## melt-quenched amorphous Si0.51Ta0.29Mg0.2O0.993N0.635
ML-HSE results
remark: a learned potential made the glass
estimated gap with tail states: 3.50 eV

## melt-quenched amorphous Si0.53Y0.37Ti0.1O1.388N0.284
ML-HSE results
remark: a learned potential made the glass
estimated gap with tail states: 3.79 eV